Machine-learning estimates for real and hypothetical materials.

With ML-r2SCAN meta-GGA, we obtain for C1 Sc1 Th3 (Pmn2_1) a DOS at E_F of 0.96 per eV per atom.
Calculations on Al2 C3 Zr2 (C2/m) with ML-r2SCAN meta-GGA yield a net magnetic moment μ of 0.000 μB/atom.
With ML-r2SCAN+rVV10, we obtain for the Pt(111)/Al-ended Ti2AlC(0001) interface an interfacial distance of 2.00 Å.
With ML-r2SCAN meta-GGA, we obtain for Ni2 O6 Se1 (Pbcn) a D_calc of 5.83 g/cm3.
Calculations on a cubic SrMg(100) contact to orthorhombic ScAlN2(100) [wurtzite (11-20)], lattice match 2 with ML-r2SCAN+rVV10 with HSE06 band edges (remark: this method failed a lab check) yield a Schottky barrier Φ_p of 2.58 eV.
With ML-r2SCAN meta-GGA, we obtain for As7 Co12 (P-6) a cell volume per atom of 12.5 Å³ per atom.
With ML-r2SCAN+U shifted to the HSE06 gap, we obtain for Co4 Hg1 La1 O7 (Pna2_1) a long-wavelength birefringence of 0.079.
Calculations on Ca2 Ir1 Ta2 (C2/m) with ML-r2SCAN meta-GGA yield an imaginary part of the dielectric constant due to interband transitions at 1 eV of 24.1.
Calculations on MgTiO3 (P1) with ML-r2SCANh yield a net magnetic moment μ of 0.000 μB/atom.
With ML-r2SCAN meta-GGA, we obtain for Al6 Ca4 Mg1 Mn4 (R3) an elastic modulus c11 of 108 GPa.
Calculations on Al3Sc(111) on B2O3(01−11) (trigonal boria structure) with ML-r2SCAN+rVV10 (remark: this method failed a lab check) yield a W_adh (upper limit 2 × metal surface energy) of 0.357 J/m2.
With ML-r2SCAN meta-GGA, we obtain for As5 Cu6 La2 (C2/m) a Young's modulus (Y) of 91 GPa.
With ML-r2SCAN+rVV10 shifted to the HSE06 gap, we obtain for C23H29O4P (P1) an Abbe number of 33.3.
With ML-r2SCAN meta-GGA, we obtain for C5 S1 Ti6 (C2/m) an elastic modulus c66 of 185.6 GPa.
With ML-r2SCAN meta-GGA, we obtain for Ag1 Cs1 In2 S4 (C2/c) an atomization energy per atom of 3.38 eV/atom.
With ML-r2SCAN+rVV10, we obtain for Ba6 Te5 (C2/m) a σ_abs/V for a small spherical nanoparticle in water at λ = 700–1350 nm of 8.09 μm²/μm³.